Machine-learning estimates, not calculations

rhombohedral antimony triiodide (01-12) on tetragonal krypton difluoride (101) by ML-estimated r2SCAN+rVV10 → ideal work of separation 0.37 J/m²
fcc cobalt (100) on orthorhombic dimolybdenum carbide (111) by ML-estimated r2SCAN+rVV10 → ideal work of separation 4.19 J/m²